Q: What does ML-HSE06 + spin-orbit coupling give for the interface of Ga0.0625Al0.9375Sb with Ga0.375Al0.625Sb, pseudomorphic on InP(001) (remark: this method failed a lab check)?
A: The conduction band offset (Al0.625Ga0.375Sb relative to Al0.9375Ga0.0625Sb) is 0.04 eV.

Q: What does ML-HSE06 + spin-orbit coupling give for Hg0.125Cd0.875Te/MgTe on CdTe(110) (remark: this method failed a lab check)?
A: The conduction band offset (MgTe relative to Hg0.125Cd0.875Te) is 1.13 eV.

Q: What does ML-HSE06 + spin-orbit coupling give for the interface of Ga0.375In0.625P with In0.5Al0.1875Ga0.3125As0.8125P0.1875, pseudomorphic on GaAs(001) (remark: this method failed a lab check)?
A: The conduction band offset (In0.5Al0.1875Ga0.3125As0.8125P0.1875 relative to In0.625Ga0.375P) is -0.14 eV.

Task: estimate the ML-HSE06 + spin-orbit coupling result for the interface of Ge0.5Si0.5 with Si0.0625Ge0.90625Sn0.03125, pseudomorphic on Si(001) (remark: this method failed a lab check).
Answer: conduction band offset (Si0.0625Ge0.90625Sn0.03125 relative to Si0.5Ge0.5) 0.16 eV